# Properties predicted by machine learning for real and hypothetical materials (not simulated directly)

Calculations on ordered CoAs₀.₅P₀.₅ [Pmn2₁] with ML-r²SCAN yield a net magnetization of 0.085 μ_B/atom.
With ML-r²SCAN, we obtain for Mn1 N1 Ni1 [Pnma] a smallest intraband plasma frequency of 1.60 eV.